Values estimated by a neural network (not first-principles results)

non-crystalline Bi$_{2}$O$_{3}$-K$_{2}$O-SiO$_{2}$ (molar ratio 59.3:17.7:23) was studied in ML-DFT-r2SCAN (remark: a learned potential made the glass), where its static dielectric constant equals 18.3.